Approximate values: calculated results with some random noise added.

Modelling a defect pair of a Ta dopant on a Hf site and an Al dopant on a Hf site in orthorhombic hafnia (Pca2_1, no. 29) with approximate DFT-r2SCAN, one finds that the transition level ε(+2/+1) measured from the VBM is about -0.2 eV.
With the approximate HSE06 with spin–orbit coupling functional, the valence band step from the second layer to the first layer for the interface of SiGe (37.5% Ge) with Si on Si(001) works out to about 0.69 eV.
Turning to a defect pair of the H interstitial and a Sn dopant on a Ge site in zinc-blende SiGe (compositionally ordered alloy) (remark: Sn_Ge–H_i(+1) can rearrange into a lower defect), the approximate DFT-HSE06 transition level ε(+1/−1) measured from the VBM amounts to -0.27 eV.
Based on approximate r²SCAN+rVV10 with HSE06 band edges, the valence band step from the substrate to the film for cubic GeTe(100)/AlP(110) is estimated at 1.39 eV.
Turning to v_{O}-mediated S_{O} diffusion in rutile tin dioxide (q=+2), the approximate DFT-r2SCAN upper-bound migration barrier for 3D percolation amounts to about 2.30 eV.
Using approximate DFT-r2SCAN, we find that the metastable transition level ε(−2/−3) measured from the VBM for a defect pair of a Ta dopant on a Hf site and a F dopant on an O site in monoclinic HZO (Pc, no. 7, compositionally ordered alloy) is 5.05 eV.
[approximate DFT-r2SCAN] The ΔE for impurity transfer (bulk Si → bulk Si0.5Ge0.5) for aluminum substituted for germanium or silicon at the interface of Si0.5Ge0.5 grown on Si(111) (1.95×10¹⁴ cm⁻²) (remark: the alloy is an ordered stand-in) is about -0.50 eV.
